Output of a DFT surrogate for possibly hypothetical materials (not first-principles results).

Q: What does ML-r2SCAN give for C4 K1 N4 Na1 Pt1 in P-1?
A: The electronic contribution to the dielectric constant is 2.67.

Q: What does ML-r²SCANh give for Fe1 O4 V1 in I4_1/amd?
A: The electronic contribution to the dielectric constant is 5.67.

Task: estimate the ML-HSE06 result for Ag1 Bi1 La2 S5 in Pnma.
Answer: electronic contribution to the dielectric constant 8.2

Task: estimate the ML-HSE06 result for Ac2HfS5 in R3.
Answer: electronic contribution to the dielectric constant 6.41

Task: estimate the ML-r2SCAN result for SrCa3Ge2 in Pmc21.
Answer: electronic contribution to the dielectric constant 12.8

Q: What does ML-r2SCAN give for Bi2 Cl1 O4 Sc1 in P4/mmm?
A: The electronic contribution to the dielectric constant is 5.34.

Q: What does ML-HSE06 give for Cu2 In3 Ni1 O10 Sr3 in Cm?
A: The electronic contribution to the dielectric constant is 4.39.

Task: estimate the ML-r2SCAN result for Cu3 S3 Y1 in R-3.
Answer: electronic contribution to the dielectric constant 8.8

Q: What does ML-HSE06 give for GdTi(BO3)2 in P-1?
A: The electronic contribution to the dielectric constant is 3.45.

Q: What does ML-r²SCAN and r²SCAN+rVV10 give for Ag2 Ba1 Se3 Si1 Te1 in P1?
A: The electronic contribution to the dielectric constant is 7.08.

Task: estimate the ML-HSEsol result for Cs2SeBr6 in I4/m.
Answer: electronic contribution to the dielectric constant 4.33

Task: estimate the ML-HSE06, on the structure from r²SCAN+U result for Sr2Lu2Cr2AuO11 in P1.
Answer: electronic contribution to the dielectric constant 5.32

Q: What does ML-r2SCAN give for NaH2Al2(BO3)3 in P2/c?
A: The electronic contribution to the dielectric constant is 2.50.

Task: estimate the ML-HSE06 result for La1 O1 Se1 in Cmce.
Answer: electronic contribution to the dielectric constant 6.06

Task: estimate the ML-HSE06 result for Al1 Ce1 O5 Si1 in P3_1.
Answer: electronic contribution to the dielectric constant 3.09

Q: What does ML-HSE06 give for Ba2 O6 Os1 Sm1 in Fm-3m?
A: The electronic contribution to the dielectric constant is 4.81.

Task: estimate the ML-HSE06 result for Cl1 Lu2 O4 Tm1 in P4/mmm.
Answer: electronic contribution to the dielectric constant 3.58

Q: What does ML-r²SCAN and r²SCAN+rVV10 give for As1 Cd1 La1 S1 in R3m?
A: The electronic contribution to the dielectric constant is 8.5.

Task: estimate the ML-r²SCAN and HSE06 result for Cs24Pr7LuSb16O48 in P-3m1.
Answer: electronic contribution to the dielectric constant 3.30

Task: estimate the ML-HSE06 result for Cl3 Cr1 F1 K2 in Immm.
Answer: electronic contribution to the dielectric constant 2.64

Task: estimate the ML-HSE06 result for Cd1 F6 Nb1 in P-1.
Answer: electronic contribution to the dielectric constant 2.22

Q: What does ML-r2SCAN give for F6 K2 Ru1 in P6_3mc?
A: The electronic contribution to the dielectric constant is 2.39.

Q: What does ML-r2SCAN give for Cs1 K2 O6 Pr1 Sb2 in P-3m1?
A: The electronic contribution to the dielectric constant is 3.34.

Q: What does ML-r²SCAN+U and HSE06 give for Ba3 Ni3 O11 Ra1 Sr1 in P2_1/c?
A: The electronic contribution to the dielectric constant is 4.71.

Q: What does ML-r2SCAN give for Ga3 In1 S5 in P2_1?
A: The ε_∞ (r2SCAN) is 5.95.

Q: What does ML-HSE06 give for Cr1 O6 Sn1 W1 in P4_2nm?
A: The electronic contribution to the dielectric constant is 5.29.

Q: What does ML-HSE06 give for B2 F8 Zn1 in C2/c?
A: The electronic contribution to the dielectric constant is 1.86.

Task: estimate the ML-r²SCAN+U and HSE06 result for F7 Zn2 in C2/c.
Answer: electronic contribution to the dielectric constant 2.85

Task: estimate the ML-r²SCAN+rVV10 and HSE06 result for As1 Br3 Zn3 in Pm.
Answer: electronic contribution to the dielectric constant 4.61

Q: What does ML-r2SCAN give for Mg5 S4 Se1 in I-4m2?
A: The electronic contribution to the dielectric constant is 3.87.

Q: What does ML-r²SCAN+U give for TiMnV7Cr7O44 in R3?
A: The electronic contribution to the dielectric constant is 4.98.

Q: What does ML-r2SCAN give for KSb(PO4)2 in R-3?
A: The ε_∞ (r2SCAN) is 2.65.